None of the values below was calculated or measured; each is a machine-learned estimate of what the named method would yield. Some random noise has been added.

As for interstitial Ni and a single Be atom replacing Ge on neighbouring sites in SiGe, ordered as zinc blende (the real alloy is random), the pair binding strength (energy by which the neutral pair lies below its separate neutral constituents) with ML-HSE06 comes out at 1.7 eV.
For reference, the ML-HSE06 pair stabilization energy (energy saved by combining two neutral defects into a neutral complex) for SiGe, ordered as zinc blende (the real alloy is random) containing Ca at a site normally held by Ge and interstitial Sc as nearest neighbours is about 2.9 eV.
For the total binding energy (fully separated minus clustered, neutral charge states throughout) for a vacancy decorated with three N and one B on adjacent substitutional sites in Si, the ML-HSE06 value is 8.1 eV.
The ML-HSE06 neutral-pair binding energy (positive when the pair is more stable than its separate neutral parts) for the P-on-Si substitution with Au on the Si sublattice as its nearest neighbour in SiGe, ordered as zinc blende (the real alloy is random) is about 1.1 eV.
In the case of the 1NN complex of Zn on the Ge sublattice with an extra B atom between lattice sites in germanium, the defect binding energy (pair and separate parts all uncharged, positive means bound) from ML-HSE06 is 1.65 eV.
The ML-HSE06 prediction for the defect binding energy (pair and separate parts all uncharged, positive means bound) of Ti on a host lattice site adjacent to the Sr_Si substitutional defect in silicon is about 2.2 eV.
For the first-neighbour pair formed by Sb at a site normally held by Ge and Mg at a site normally held by Ge in SiGe, ordered as zinc blende (the real alloy is random), the ML-HSE06 binding energy (energy released when two neutral defects form a neutral pair) is about 1.2 eV.
For the trapping energy (energy released when the neutral cluster binds one more neutral interstitial) of the Au interstitial trapped by a complex of one vacancy and four Bi on adjoining lattice sites in germanium, ML-HSE06 yields about 1.1 eV.
The ML-HSE06 value of the pair stabilization energy (energy saved by combining two neutral defects into a neutral complex) for a single Au interstitial next to a single Nb atom replacing Si in SiGe, ordered as zinc blende (the real alloy is random) is 1.1 eV.
According to ML-HSE06, the incremental binding energy (separate cluster and interstitial minus the combined complex, all neutral) for the complex formed when an interstitial Mn atom joins a cluster of three Sn substituted next to a vacancy in Si equals 2.55 eV.
With the ML-HSE06 functional, the attachment energy (one extra neutral interstitial joining a neutral cluster, positive if bound) for a vacant site bordered by four S in substitutional positions in Ge (Fd-3m) with Pt at an interstitial site attached works out to 1.8 eV.
What does ML-HSE06 give for the total binding energy (energy released on assembling the neutral cluster from isolated neutral defects) of the Bi2Zn2V cluster in germanium? 5.8 eV.
We consider Ag at an interstitial site in the first coordination shell of vanadium occupying one Si site in silicon, for which the ML-HSE06 binding energy (drop in energy from two distant neutral defects to one neutral pair) is 1.4 eV.
The interstitial-to-cluster binding energy that ML-HSE06 assigns to a complex of one vacancy and four Sb on adjoining lattice sites in silicon after capturing an extra N atom between lattice sites (remark: all defects neutral) is about 0.2 eV.
The entry for a monovacancy with two As and one S substituted in its first shell in Ge (Fd-3m) records the ML-HSE06 cluster binding energy (isolated neutral vacancy and dopants minus the neutral cluster) as about 5.22 eV.
Method: ML-HSE06; property: pair dissociation energy (energy needed to split the neutral pair into isolated neutral defects); structure: W at an interstitial site and the Sc-on-Si substitution on neighbouring sites in Si (Fd-3m); value: about 2.3 eV.
